Estimated by a model fitted to DFT

Compound & Space group & Case & Theory & Remark & Result \\
\hline
m-HfO2 & - & Mn substituting for Hf and substitutional F on the O site side by side & ML-HSE06 & shallow levels aren't counted & -1/-2 thermodynamic level (from VBM) 4.78 eV \\
wurtzite GaN & P63mc & nearest-neighbour pair of the K interstitial and Y substituting for Ga & estimated HSE06 & - & binding energy (positive if they attract) (Y_Ga(0) + K_i(+1) → Y_Ga–K_i(+1)) 0.11 eV \\
HfZrO4 & Pc & C on Zr's site next to Sr on Hf's site, an ordered alloy & ML-estimated HSE06 & - & binding energy (positive if they attract) (C_Zr(0) + Sr_Hf(-2) → C_Zr–Sr_Hf(-2)) 1.09 eV \\
α-Al2O3 & R-3c & Hf replacing an Al atom next to an extra, interstitial Na atom & ML-predicted HSE06 & shallow levels aren't counted & transition level for +1/0 relative to the VBM 6.21 eV \\
SiC & - & +1 state of C-site As with an adjacent C vacancy, 3C & ML-predicted r2SCAN & - & kinetic barrier to long-range diffusion 5.54 eV \\
silicon & - & extra, interstitial O atom beside a Cl_i interstitial & estimated HSE06 & - & binding energy of the neutral pair 0.65 eV \\
ZrO2 & - & As on Zr moving with a neighbouring V_Zr, q = -3, monoclinic & surrogate r2SCAN & - & migration barrier 3.42 eV \\
diamond-cubic Ge & Fd-3m & interstitial N next to interstitial Na & ML-estimated HSE06 & - & pair binding energy (N_i(0) + Na_i(+1) → N_i–Na_i(+1)) 0.54 eV \\
α-quartz SiO2 & P3221 & complex of a C_Si substitution and a Li atom at an interstitial site & surrogate HSE06 & - & binding energy of the complex formed via C_Si(0) + Li_i(0) → C_Si–Li_i(0) 1.89 eV \\
w-AlN & - & complex of a Sn_Al substitution and a C interstitial & ML-estimated HSE06 & shallow levels aren't counted & transition level for -1/-3 relative to the VBM 5.28 eV \\
beta-Si3N4 & - & B_Si substitution next to interstitial iron & ML-predicted HSE06 & shallow levels aren't counted & thermodynamic +2/+1 level above the valence band 0.67 eV \\